AgCaTeF (102) surface (P4/nmm, #129), from the bulk band edges
functional: ML-r2SCAN+rVV10
E_vac − E_VBM: 4.50 eV

elemental chromium (Im-3m, #229), Mg at infinite dilution
functional: ML-r²SCAN
solution energy E_sol (elemental solute reference): 1.29 eV

Bi2Cu5Co4Se6O6 (Cm, #8)
functional: ML-r2SCAN+U+rVV10
estimated energy band gap: 0.00 eV

Sc-Au-Zn compound ScAuZn4 (I-4m2, #119)
functional: ML-r²SCAN
estimated energy band gap: 0.00 eV

C3H3NOS2 (10-2) surface (P2_1/c, #14)
functional: ML-r2SCAN+rVV10
surface energy σ: 0.17 J/m^2

Mg2Cd7Si12Sn3As2 (P1, #1), (Cd_Sn + Sn_Cd) defect complex, charge: 0
functional: ML-r²SCAN
close anti-site pair energy: 0.21 eV

junction between β-Al0.5In0.25Ga1.25O3 and β-AlInxGa1−xO3 (x = 0.5), coherently strained to (001)-oriented β-Ga2O3
functional: an ML model of a dielectric-dependent hybrid + SOC
remark: this method failed a lab check
valence band discontinuity ΔEv (positive if higher in the first layer): 0.03 eV

tetragonal ditungsten boride (001) deposited on tetragonal copper aluminum disulfide (110)
functional: ML-r2SCAN+rVV10
remark: this method failed a lab check
separation work: 2.52 J/m^2